compound; symmetry; functional; hydrostatic bulk modulus [GPa]
Tc3Te16Ir3Pt2; P1; ML-r2SCAN+rVV10; 57
SnMnTiS4; Imma, orthorhombic; ML-DFT (r2SCAN); 64
La5Pb3O; I4/mcm, tetragonal; ML-DFT (r2SCAN); 51
YMgNi17; R3m, rhombohedral; ML-DFT (r2SCAN); 177
Hf3S5; P-1; ML-DFT (r2SCAN); 69
V2TeO6; P42/mnm, tetragonal; ML-r2SCAN+U; 211
Cr2IBr; P63/mmc; ML-DFT (r2SCAN); 23
Sr2Ag4InSn3; P-4m2, tetragonal; ML-DFT (r2SCAN); 57